Machine-learning estimates, not calculations

With ML-predicted hybrid DFT (HSE06), we obtain for C on In's site next to interstitial Mn in CuAu-I ordered InGaAs2 (P-4m2) (an ordered alloy) (remark: shallow levels aren't counted) a (+/2+) defect level above the top of the valence band of 0.27 eV.